Surrogate-model predictions

Q: What does estimated r²SCAN+rVV10 give for Pnma TiB(101) on Pnma GeSe(100) (remark: this method failed a lab check: work of separation)?
A: The work of separation is 3.1 J/m².

Q: What does estimated r²SCAN+rVV10 give for a cubic CdSe(110)/cubic GeTe(100) stack?
A: The work of separation is 0.5 J/m².

Q: What does estimated r²SCAN+rVV10 give for a LaMg$_3$(110)/Ir(111) stack?
A: The work of separation is 3.9 J/m².

Q: What does estimated r²SCAN+rVV10 give for a Zn$_2$SnO$_4$(101) [spinel (111)]/6H SiC(0001)B stack?
A: The work of separation is 3.1 J/m².